## orthorhombic ReFe2Rh3 (Cmmm)
ML-r²SCAN results
product of electrical resistivity ρ and carrier mean free path λ: 13 ×10⁻¹⁶ Ω m²

## cubic Zr7S (Fm-3m)
ML-r²SCAN results
product of electrical resistivity ρ and carrier mean free path λ: 14 ×10⁻¹⁶ Ω m²

## orthorhombic SrLa2MnN4 (Cmcm)
ML-r²SCAN results
product of electrical resistivity ρ and carrier mean free path λ: 64 ×10⁻¹⁶ Ω m²

## monoclinic Sc2ZrNi2 (C2/c)
ML-r²SCAN results
product of electrical resistivity ρ and carrier mean free path λ: 18 ×10⁻¹⁶ Ω m²

## orthorhombic ZnAgPt3Rh2 (Pmma)
ML-r²SCAN results
product of electrical resistivity ρ and carrier mean free path λ: 11 ×10⁻¹⁶ Ω m²

## monoclinic La5Zn6Sn3Au10 (Pm)
ML-r²SCAN results
product of electrical resistivity ρ and carrier mean free path λ: 23 ×10⁻¹⁶ Ω m²

## rhombohedral Ac2Fe17H3 (R-3m)
ML-r²SCAN results
product of electrical resistivity ρ and carrier mean free path λ: 24 ×10⁻¹⁶ Ω m²

## rhombohedral Al12Zn2InNi3Au6 (R-3m)
ML-r²SCAN results
product of electrical resistivity ρ and carrier mean free path λ: 14 ×10⁻¹⁶ Ω m²